Machine-learning estimates, not calculations

At the surrogate r2SCAN level, interstitial vanadium diffusion in monoclinic ZrO2 (5+ charge state) shows a migration barrier of 1.98 eV.

According to surrogate HSE06, interstitial tin diffusion in 3C-SiC (neutral charge state) has a migration barrier of 2.3 eV.

At the ML-r2SCAN level, vacancy-mediated phosphorus diffusion on the oxygen sublattice in anatase TiO2 (1- charge state) shows a migration barrier of 2.84 eV.